BaAu2GeSe4 (space group No. 23), (0 1 0) facet; ML-r2SCAN; ionization energy: 5.7 eV
GaAlGe2TeSe (space group No. 160), Ga self-interstitial (Ga_i); ML-DD-RSH-CAM (remark: further charges may be stable); (+/0) charge transition level above the VBM: 1.1 eV